Predictions of a model fitted to DFT for real and hypothetical materials (not simulated directly):

Calculations on the point defect Te_{Mg} in tetragonal CaMgTeSe (space group I-42d, No. 122) (defect formation energy minimized over growth conditions) with ML-r2SCAN+rVV10 with HSE06 band edges (remark: further charges may be stable) yield a formation energy with Fermi level at valence band top (charge +2) of 0.25 eV.
With ML-r2SCAN meta-GGA, we obtain for tetragonal FeIrPd2 (space group P4mm, No. 99) (remark: probably metallic, and in good metals electrons carry most of the heat) a minimum lattice thermal conductivity of 0.92 W/(m K).
With ML-r2SCAN+rVV10 shifted to the HSE06 gap, we obtain for triclinic CdAlCl4 (space group P-1, No. 2) a refractive index at 589 nm of 1.84.
With ML-r2SCAN+rVV10, we obtain for tetragonal Hf8H4CuAs4NiS4 (space group P42/mmc, No. 131) an elastic constant (C66) of 80.2 GPa.